Surrogate-model predictions

ML-r2SCAN+rVV10 gives cubic FeRh(110) on top of γ′-Cu$_3$Al(021) an interface separation energy of 3.46 J m⁻².

ML-r2SCAN+rVV10 gives L12 VIr$_3$(100) on top of orthorhombic CoB(110) an interface separation energy of 5.96 J m⁻².

ML-r2SCAN+rVV10 gives orthorhombic P$_2$O$_5$(100) on top of cubic ScF$_3$(110) an interface separation energy of 0.47 J m⁻².

ML-r2SCAN+rVV10 predicts that cubic C(100) on top of C-type Lu$_2$O$_3$(100) has an interface separation energy of 1.57 J m⁻².

ML-r2SCAN+rVV10 gives rhombohedral LiPb(10$\bar{1}$1) on top of tetragonal Nb$_5$Se$_4$(110) an interface separation energy of 1.09 J m⁻².

ML-r2SCAN+rVV10 gives hexagonal Pt$_2$Ge(11$\bar{2}$1) on top of fcc Rh(100) an interface separation energy of 3.83 J m⁻².

ML-r2SCAN+rVV10 gives antifluorite Ir$_2$P(111) on top of β′-NbRu(111) an interface separation energy of 5.09 J m⁻².

ML-r2SCAN+rVV10 predicts that orthorhombic Co$_2$Si(100) on top of orthorhombic BaPd(010) has an interface separation energy of 1.92 J m⁻².

ML-r2SCAN+rVV10 predicts that α2-Ti$_3$Al(0001) on top of hexagonal MoN(11$\bar{2}$0) has an interface separation energy of 5.44 J m⁻².

ML-r2SCAN+rVV10 predicts that P6/mmm YB2(10-11) on P4/mbm KAlF4(001) (remark: this method failed a lab check: work of separation) has an interface separation energy of 0.34 J m⁻².

ML-r2SCAN+rVV10 gives δ-Ni$_2$Si(101) on top of orthorhombic Sn$_2$S$_3$(001) (remark: this method failed a lab check: work of separation) an interface separation energy of 1.6 J m⁻².

ML-r2SCAN+rVV10 gives hexagonal Hf(10$\bar{1}$0) on top of rhombohedral CsICl$_2$(12$\bar{3}$2) (remark: this method failed a lab check: work of separation) an interface separation energy of 2.53 J m⁻².

ML-r2SCAN+rVV10 predicts that orthorhombic Pb$_3$O$_4$(100) on top of zircon-type GdVO$_4$(110) has an interface separation energy of 0.67 J m⁻².

ML-r2SCAN+rVV10 gives hexagonal Co(10$\bar{1}$0) on top of monoclinic Y$_2$S$_3$(10$\bar{1}$) (remark: this method failed a lab check: work of separation) an interface separation energy of 1.47 J m⁻².

ML-r2SCAN+rVV10 gives cubic Co$_2$MnSi(110) on top of hexagonal Zr(0001) an interface separation energy of 4.26 J m⁻².

ML-r2SCAN+rVV10 gives orthorhombic LaGaO$_3$(110) on top of orthorhombic LaFeO$_3$(110) an interface separation energy of 3.22 J m⁻².

ML-r2SCAN+rVV10 gives tetragonal MoO$_2$(001) on top of rock-salt KF(100) (remark: this method failed a lab check: work of separation) an interface separation energy of 0.72 J m⁻².

ML-r2SCAN+rVV10 gives A15 Nb$_3$Te(100) on top of orthorhombic Ru$_5$Si$_3$(010) an interface separation energy of 4.56 J m⁻².

ML-r2SCAN+rVV10 gives orthorhombic Sr$_2$In$_2$O$_5$(100) on top of tetragonal GeO$_2$(110) an interface separation energy of 1.91 J m⁻².

ML-r2SCAN+rVV10 predicts that CsCl-type NdCd(111) on top of cubic YMg(110) has an interface separation energy of 1.83 J m⁻².

ML-r2SCAN+rVV10 gives Pt$_3$Sn(111) on a ZrN(001) (rock salt structure) substrate (remark: this method has passed no lab check, and failed one on pairs that react) a work of interfacial separation per unit area of 2.88 J m⁻².

ML-r2SCAN+rVV10 gives Ca(001) on a LaPO$_4$(010) (monazite structure) substrate (remark: this method failed a lab check: a work of adhesion's change between two substrates) a work of interfacial separation per unit area of 0.74 J m⁻².

ML-r2SCAN+rVV10 predicts that hexagonal NbB$_2$(10$\bar{1}$1) on top of WC-type MoP(10$\bar{1}$0) has an interface separation energy of 2.17 J m⁻².

ML-r2SCAN+rVV10 gives rock-salt MgO(100) on top of tetragonal PrOCl(001) an interface separation energy of 0.32 J m⁻².